Approximate values from a learned model for known or invented materials (not calculations).

crystal & symmetry & functional & SOC-corrected formation energy [eV atom⁻¹] \\
\hline
tetragonal Cs2AuH2I & #123 & ML-r2SCAN+rVV10 & -0.67 \\
Y3PtAg2Ga3 & P-62m & ML-DFT (r2SCAN) & -0.73 \\